Estimated by a model fitted to DFT

hexagonal WC(10-10) on a TaN(10-11) [P-6m2] substrate
functional: ML-r2SCAN+rVV10
work of separation: 5.13 J/m²

D03-ordered Fe3Al(100) on a hexagonal Mg(10-11) substrate
functional: ML-r2SCAN+rVV10
work of separation: 2.53 J/m²

P4/mmm CoPt(100) on F-43m BP(100)
functional: ML-r2SCAN+rVV10
remark: this method failed a lab check: work of separation
work of separation: 4.05 J/m²

TaN(10-10) [P-6m2] on a hexagonal KSnAs(10-10) substrate
functional: ML-r2SCAN+rVV10
remark: this method failed a lab check: work of separation
work of separation: 1 J/m²

Ibam SiSe2(010) on Fm-3m CsF(100)
functional: ML-r2SCAN+rVV10
work of separation: 0.17 J/m²

α-Ge3N4(10-10) on a tetragonal InGaAs2(112) [zincblende (110)] substrate
functional: ML-r2SCAN+rVV10
work of separation: 1.62 J/m²

trirutile-type Bi2MgO6(101) on a wurtzite-derived Mg2PN3(100) substrate
functional: ML-r2SCAN+rVV10
work of separation: 2.41 J/m²

Fm-3m Fe3Al(110) on C2/m Nb2Se(001)
functional: ML-r2SCAN+rVV10
work of separation: 2.08 J/m²

hexagonal Re(10-10) on a hexagonal ZnO(11-20) substrate
functional: ML-r2SCAN+rVV10
remark: this method failed a lab check: work of separation
work of separation: 2.3 J/m²

rhombohedral RbYS2(10-14) on a SnSe(100) [Pnma] substrate
functional: ML-r2SCAN+rVV10
work of separation: 0.5 J/m²

cubic LaTe(100) on a cubic ZnSe2(100) substrate
functional: ML-r2SCAN+rVV10
remark: this method failed a lab check: work of separation
work of separation: 2.09 J/m²

cubic Ti2C(100) on a tetragonal MgSiAs2(101) substrate
functional: ML-r2SCAN+rVV10
remark: this method failed a lab check: work of separation
work of separation: 2.25 J/m²

P63/mmc LiO(0001) on P63/mmc GaSe(0001)
functional: ML-r2SCAN+rVV10
work of separation: 0.32 J/m²

α-Co2Si(100) on an orthorhombic CrSBr(001) substrate
functional: ML-r2SCAN+rVV10
remark: this method failed a lab check: work of separation
work of separation: 0.67 J/m²

trigonal Ag2F(10-10) on a tetragonal TiAl(101) substrate
functional: ML-r2SCAN+rVV10
work of separation: 3.2 J/m²

C15 PrPt2(110) on a hexagonal ZnO(11-20) substrate
functional: ML-r2SCAN+rVV10
remark: this method failed a lab check: work of separation
work of separation: 2.3 J/m²